About these data: all values are estimated by a machine-learned model of the named method and are neither calculated nor measured. Some random noise has been added.

The entry for the Cu(001)/ζ-Fe2N-type W2C(111) junction incorporating an amount of Cr equivalent to 0.62 ML (remark: not checked against measurements) records the ML-estimated r2SCAN work of separation after relaxation as 3.63 J/m2.
Turning to one P atom in place of a host O atom and interstitial Fe on neighbouring sites in cuprite Cu2O (remark: all defects neutral), the ML-estimated HSE06 pairwise binding energy amounts to 1.76 eV.
As for Mg on the Ge sublattice paired with Te on a host lattice site at nearest-neighbour distance in germanium, the neutral-pair binding energy with ML-estimated HSE06 comes out at 2.31 eV.
Our ML-estimated r2SCAN estimate of the relaxed work of separation for a layer of NiAl(110) on a substrate of Ti-ended aluminium diboride-type TiB2(0001) with B at 0.44 monolayer coverage sandwiched between them (remark: not checked against measurements) is about 3.68 J/m2.
Property: relaxed work of adhesion; system: the Ir(111)/orthorhombic perovskite-type CaSnO3(001) interface with B at a coverage of 1/3 ML (remark: this method failed a lab check: a work of adhesion's change between two substrates); ML-estimated r2SCAN+rVV10 value: 2.63 J/m2.
For reference, the ML-estimated r2SCAN segregation energy (energy change on moving the dopant from inside the semiconductor to its most stable interface site) for an extra Ru atom between lattice sites at the boundary between SiGe(001) and a film of Gd3Si5 (remark: an idealized interface) is -2.7 eV.
With the ML-estimated r2SCAN+rVV10 functional, the work of separation (relaxed separated slabs minus the joined interface, per unit area, with the impurity on its preferred side) for a layer of Sc(0001) on a substrate of In2O3(110) (bixbyite structure) with O at a coverage of 1.20 ML sandwiched between them (remark: this method failed a lab check: a work of adhesion's change between two substrates) works out to 5.22 J/m2.
Based on ML-estimated r2SCAN, the relaxed separation work for the Au(111)/rutile-type SnO2(110) boundary decorated with S at a dose of 7.0e14 cm^-2 (remark: not checked against measurements) is estimated at 0.1 J/m2.
If you need the neutral-state binding energy for a single Zn interstitial and Hf substituting for Si in adjacent positions in the SiGe, ordered as zinc blende (the real alloy is random) lattice, ML-estimated HSE06 gives about 2.73 eV.
The short answer is that the ML-estimated r2SCAN interfacial work of separation for baddeleyite-type ZrO2(111) coated with Na(110), with N at an areal density of 14.2 nm^-2 at the boundary (remark: not checked against measurements) is 0.8 J/m².
ML-estimated r2SCAN+rVV10 | TiN(001) on α-MoB-type WB(112) with N at 6.5 atoms per nm² between them (remark: this method has passed no lab check, and failed one on pairs that react) | relaxed adhesion energy (work per area to split the interface, minimized over which surface keeps the impurity) | 1.5 J/m²
ML-estimated r2SCAN puts the work of adhesion (energy per area to part the interface into relaxed surfaces, leaving the impurity where the energy is lower) for Be(0001) on YB2(10-11) (aluminium diboride structure) with an amount of Ti equivalent to 0.56 ML trapped beneath the film (remark: not checked against measurements) at about 3.5 J/m2.
In ML-estimated HSE06, the neutral binding energy (referenced to the two isolated neutral defects, positive if pairing is favoured) associated with the first-neighbour pair formed by interstitial B and a single Cu atom replacing Ge in Ge (Fd-3m) is 3.03 eV.
Property: relaxed work of adhesion; system: the interface between Au(111) and B-ended ReB2(0001) (rhenium diboride structure) containing C at 3.9 atoms per nm² (remark: not checked against measurements); ML-estimated r2SCAN value: 0.3 J/m².
When substitutional O with the Ba-on-Ge substitution as its nearest neighbour in germanium is treated with ML-estimated HSE06, the pairing energy (isolated neutral defects minus neutral pair, positive if bound) is about 3.20 eV.
